Estimates, from a fitted model

# ML-estimated stiffness coefficient C44 [GPa]; ML-estimated formation enthalpy [eV/atom]; ML-estimated highest zone-center phonon frequency [cm⁻¹]
O25 Sb9 V1, 73 -1.59 960
Fe3AsO3, 53 -1.30 640
Mg2Mn2InN5, 90 -0.56 700
Au4 Ga1, 29 -0.08 160
Rb2AgBiBr6, 7.7 -1.22 180
Ti2GaRh, 80 -0.65 270
Mo3Sb5.3Te1.7, 76 -0.17 260
ordered Rb1.5Na0.5CrO4 [No. 164], 14 -2.07 950